Estimates for ideal, clean interfaces

| Compound | Functional | Remark | Result |
|---|---|---|---|
| P-6m2 WN(0001) on Pnma LaRhO3(110) | ML-estimated r2SCAN+rVV10 | this method failed a lab check: work of separation | work per unit area to separate the interface into two free surfaces 3.2 J/m² |
| P42/mnm ZnF2 (100) on top of R-3c InF3 (01-12) | ML-estimated r2SCAN+rVV10 | - | work per unit area to separate the interface into two free surfaces 0.9 J/m² |
| B-terminated aluminium diboride-structured HfB2 (0001)–Pb (111) interface | ML-estimated r2SCAN+rVV10 | this method has passed no lab check, and failed one on pairs that react | reversible work per unit area to separate the interface into two free surfaces 2.2 J/m² |
| Fm-3m Ni(100) on P-3m1 AgScSe2(10-12) | ML-estimated r2SCAN+rVV10 | this method failed a lab check: work of separation | work per unit area to separate the interface into two free surfaces 2.1 J/m² |
| Fm-3m K2PtCl6 (100) on top of Fm-3m HoN (100) | ML-estimated r2SCAN+rVV10 | - | work per unit area to separate the interface into two free surfaces 0.4 J/m² |
| Pnma ZrPtGe (100) on top of Fd-3m MgAl2O4 (100) | ML-estimated r2SCAN+rVV10 | this method failed a lab check: work of separation | work per unit area to separate the interface into two free surfaces 2.7 J/m² |
| I-42d AgInSe2(101) on Fm-3m BaF2(110) | ML-estimated r2SCAN+rVV10 | - | work per unit area to separate the interface into two free surfaces 0.4 J/m² |
| F-43m BP (100) on top of Fm-3m BaF2 (110) | ML-estimated r2SCAN+rVV10 | - | work per unit area to separate the interface into two free surfaces 1.1 J/m² |
| I41/amd YSi2 (001) on top of Pm-3m VIr3 (111) | ML-estimated r2SCAN+rVV10 | - | work per unit area to separate the interface into two free surfaces 4 J/m² |
| Fd-3m PrPt2 (110) on top of Fddd Sc2Se3 (001) | ML-estimated r2SCAN+rVV10 | this method failed a lab check: work of separation | work per unit area to separate the interface into two free surfaces 1.6 J/m² |
| Fm-3m NbC(100) on P63/mmc Zr(10-11) | ML-estimated r2SCAN+rVV10 | - | work per unit area to separate the interface into two free surfaces 3.7 J/m² |
| Fd-3m Pd13Te3(100) on P42/mnm CrO2(100) | ML-estimated r2SCAN+rVV10 | - | work per unit area to separate the interface into two free surfaces 1.6 J/m² |
| I4/mmm Cs2HgO2 (001) on top of P4/nmm BaHI (001) | ML-estimated r2SCAN+rVV10 | - | work per unit area to separate the interface into two free surfaces 0.2 J/m² |
| Pmmn Cu3Al(100) on P63/mmc MnSb(10-11) | ML-estimated r2SCAN+rVV10 | - | work per unit area to separate the interface into two free surfaces 2.1 J/m² |
| BaO-terminated cubic perovskite-structured BaZrO3 (001)–Ir (111) interface | ML-estimated r2SCAN+rVV10 | this method failed a lab check: a work of adhesion's change between two substrates | reversible work per unit area to separate the interface into two free surfaces 0.9 J/m² |
| R-3m NaInSe2 (11-20) on top of Fm-3m SrF2 (110) | ML-estimated r2SCAN+rVV10 | - | work per unit area to separate the interface into two free surfaces 0.7 J/m² |